Approximate values from a learned model for real and hypothetical materials.

Task: estimate the ML-r2SCAN result for the (110) surface of MgBeSi (F-43m).
Answer: workfunction 3.93 eV